Surrogate-model predictions

tetragonal Nb5Se4(110)/orthorhombic Ir2Si(100) by ML-r2SCAN+rVV10 -> W_sep 2.61 J m⁻²
I4/mcm Ta2B(001) on P63/mmc Co(10-10) by ML-r2SCAN+rVV10 -> W_sep 4.85 J m⁻²
monoclinic Pt5Se4(001)/rhombohedral SrNiF6(10-10) by ML-r2SCAN+rVV10 (remark: this method failed a lab check: work of separation) -> W_sep 0.54 J m⁻²
hexagonal Tl(10-11)/hexagonal CaAgAs(0001) by ML-r2SCAN+rVV10 (remark: this method failed a lab check: work of separation) -> W_sep 0.78 J m⁻²
cubic Al(111)/cubic VIr3(111) by ML-r2SCAN+rVV10 -> W_sep 5 J m⁻²
P63/mmc Ti2GaN(0001) on Pm-3m TiRu(100) by ML-r2SCAN+rVV10 -> W_sep 5.3 J m⁻²
Fm-3m Al(100) on Cmcm InVO4(010) by ML-r2SCAN+rVV10 (remark: this method failed a lab check: work of separation) -> W_sep 1.69 J m⁻²
cubic HfRu(111)/cubic BaNbO3(100) by ML-r2SCAN+rVV10 -> W_sep 2.63 J m⁻²
Immm CsS(011) on Cmcm TlI(010) by ML-r2SCAN+rVV10 -> W_sep 0.24 J m⁻²
tetragonal SrGa4(112)/orthorhombic Cr3C2(001) by ML-r2SCAN+rVV10 -> W_sep 2.63 J m⁻²
Pa-3 PdSb2(100) on Fm-3m Cu(111) by ML-r2SCAN+rVV10 -> W_sep 1.86 J m⁻²
cubic SiC2N4(110)/cubic CdF2(111) by ML-r2SCAN+rVV10 -> W_sep 0.24 J m⁻²
Ir(001) on SnO2(101) (rutile structure) by ML-r2SCAN+rVV10 (remark: this method failed a lab check: a work of adhesion's change between two substrates) -> W_sep 2.35 J m⁻²
interface between Co(0001) and SrF2(110) by ML-r2SCAN+rVV10 (remark: this method failed a lab check: a work of adhesion's change between two substrates) -> W_sep 0.45 J m⁻²
hexagonal Ru(0001)/hexagonal Nb2GaC(10-10) by ML-r2SCAN+rVV10 -> W_sep 2.91 J m⁻²
cubic Ta(110)/hexagonal Cr2AlC(10-10) by ML-r2SCAN+rVV10 -> W_sep 3.53 J m⁻²
P-3m1 Pr2O2S(0001) on Cmcm BaZnOS(011) by ML-r2SCAN+rVV10 -> W_sep 0.76 J m⁻²
tetragonal TaO2(100)/rhombohedral Zr3O(10-11) by ML-r2SCAN+rVV10 -> W_sep 2.31 J m⁻²
cubic V(100)/orthorhombic SrCaGe(100) by ML-r2SCAN+rVV10 (remark: this method failed a lab check: work of separation) -> W_sep 1.34 J m⁻²
P42/mnm NiF2(110) on P42/mnm TiO2(110) by ML-r2SCAN+rVV10 -> W_sep 1.87 J m⁻²
interface between Sn(100) and Na2O(110) by ML-r2SCAN+rVV10 (remark: this method failed a lab check: a work of adhesion's change between two substrates) -> W_sep 0.96 J m⁻²
tetragonal Mo3B2(201)/monoclinic BaBiO3(010) by ML-r2SCAN+rVV10 (remark: this method failed a lab check: work of separation) -> W_sep 3.14 J m⁻²
F-43m InP(100) on R-3m CuGaO2(01-12) by ML-r2SCAN+rVV10 -> W_sep 0.81 J m⁻²
orthorhombic Ga(001)/hexagonal Cd(10-11) by ML-r2SCAN+rVV10 -> W_sep 1.21 J m⁻²